# Values estimated by a neural network for known or invented materials (not calculations)

ML-DFT-HSE06 predicts that Ge$_{\mathrm{As}}$ in LaK$_{3}$As$_{2}$ (space group Ibam) (remark: further charges may be stable) has an E(+/0) - E$_{VBM}$ of 0.29 eV.
ML-r2SCAN+rVV10 with HSE06 band edges predicts that Te on Si's site in Ga2SiTe (space group I-42d) (remark: further charges may be stable) has an E(+/0) - E$_{VBM}$ of 1.23 eV.
ML-DFT-HSE06 predicts that V$_{\mathrm{As}}$ in SnZnAsP (space group I2$_{1}$2$_{1}$2$_{1}$) (remark: further charges may be stable) has an E(+/0) - E$_{VBM}$ of 0.44 eV.
ML-DD-RSH-CAM gives La$_{\mathrm{K}}$ in YKTe$_{2}$ (space group Ima2) (remark: further charges may be stable) an E(+/0) - E$_{VBM}$ of 2.28 eV.
ML-DFT-HSE06 predicts that Zn$_{\mathrm{Te}}$ in ordered Mg$_{0.5}$Zn$_{0.5}$Te (space group I-42d) (remark: further charges may be stable) has an E(+/0) - E$_{VBM}$ of 1.27 eV.
ML-r2SCAN with HSE06 band edges gives V$_{\mathrm{N}}$ in UCa$_{4}$N$_{4}$ (space group C2/m) (remark: further charges may be stable) an E(+/0) - E$_{VBM}$ of 0.77 eV.
ML-r2SCAN with HSE06 band edges predicts that F$_{\mathrm{O}}$ in GaLaSr$_{2}$O$_{5}$ (space group Fmmm) (remark: further charges may be stable) has an E(+/0) - E$_{VBM}$ of 4.66 eV.
ML-DD-RSH-CAM predicts that I on Te's site in CsPt2Te3 (space group P-3m1) (remark: further charges may be stable) has an E(+/0) - E$_{VBM}$ of 0.72 eV.
ML-r2SCAN with HSE06 band edges predicts that C on O's site in CaIn2O4 (space group Fd-3m) (remark: further charges may be stable) has an E(+/0) - E$_{VBM}$ of 2.43 eV.
ML-DFT-HSE06 gives As$_{\mathrm{Hg}}$ in Hg$_{2}$CaAs$_{2}$ (space group P-3m1) (remark: further charges may be stable) an E(+/0) - E$_{VBM}$ of 0.27 eV.
ML-DD-RSH-CAM gives Mo on Na's site in Na3LiHf2O6 (space group C2/m) (remark: further charges may be stable) an E(+/0) - E$_{VBM}$ of 6.03 eV.
ML-DFT-HSE06 predicts that F on S's site in InSb2S3F3 (space group C2) (remark: further charges may be stable) has an E(+/0) - E$_{VBM}$ of 1.96 eV.
ML-DFT-HSE06 gives In on Mg's site in AsMgInSiTe4 (space group I-4) (remark: further charges may be stable) an E(+/0) - E$_{VBM}$ of 1.02 eV.
ML-DFT-HSE06 gives O on N's site in CdZnSn2N4 (space group I-4) (remark: further charges may be stable) an E(+/0) - E$_{VBM}$ of 0.88 eV.
ML-DFT-HSE06 predicts that Br$_{\mathrm{Se}}$ in calcium diselenite (CaSe$_{2}$O$_{5}$) (space group Pbcn) (remark: further charges may be stable) has an E(+/0) - E$_{VBM}$ of 2.20 eV.
ML-DFT-HSE06 gives As$_{\mathrm{S}}$ in NiCu$_{3}$Se$_{3}$SO$_{16}$ (space group P2$_{1}$/c) (remark: further charges may be stable) an E(+/0) - E$_{VBM}$ of 0.81 eV.